Approximate values from a learned model for materials that may not exist (not first-principles results)

When the Cu(110)/HoNiSb(110) interface is calculated with ML-r²SCAN+rVV10 with HSE06 band edges (remark: this method failed a lab check; 4f levels left out), the n-type Schottky barrier is 0.22 eV. We ran ML-r²SCAN+rVV10 with HSE06 band edges on the ThIr5(11-21)/Rb2SnCl6(111) interface (remark: this method failed a lab check) and found that its n-type Schottky barrier is 0.07 eV. When Pb(001) on TaB(101) (CrB structure) is calculated with ML-r²SCAN+rVV10 (remark: this method failed a lab check), the W_sep is 1.79 J/m². When orthorhombic Zr3CTe3 (#25) is calculated with ML-DFT (r2SCAN), the ω_p is 2.39 eV.